Q: What does ML-r2SCAN+rVV10 give for monoclinic Ce2Pt3Rh9Se24Te2 (space group Cm)?
A: The cell volume per atom is 21 Å^3/atom.